Surrogate-model predictions

estimated HSE06 gives In on Hf's site next to interstitial O in baddeleyite-type HfO2 a binding energy (positive if they attract) (Fermi level at mid-gap) of -0.25 eV.